Machine-learning estimates, not calculations

Fm-3m NbC(100) on R3m Ga3PO7(11-20) | ML-predicted r2SCAN+rVV10 (remark: this method failed a lab check: work of separation) | interfacial work of separation 1.6 J/m^2